Task: estimate the ML-r2SCAN and r2SCAN+rVV10 result for cubic K2Se (space group No. 225).
Answer: α_e 10.6 Å³ per formula unit

Q: What does ML-HSE give for tetragonal TbLiO2 (space group No. 141)?
A: The α_e is 5.48 Å³ per formula unit.

Q: What does ML-HSE give for monoclinic C4H12Br2FeO4 (space group No. 14)?
A: The α_e is 20.3 Å³ per formula unit.

Task: estimate the ML-r2SCAN and r2SCAN+rVV10 result for trigonal Pt3SeS2O3 (space group No. 156).
Answer: α_e 26.1 Å³ per formula unit

Task: estimate the ML-r²SCAN result for tetragonal CoNa2H5 (space group No. 123).
Answer: α_e 8.9 Å³ per formula unit

Task: estimate the ML-HSE result for orthorhombic IrZnCuO4 (space group No. 74).
Answer: α_e 11.4 Å³ per formula unit

Q: What does ML-r²SCAN give for monoclinic ScYRaS4 (space group No. 11)?
A: The α_e is 26.0 Å³ per formula unit.

Q: What does ML-r²SCAN give for orthorhombic YNdS3 (space group No. 29)?
A: The α_e is 18.6 Å³ per formula unit.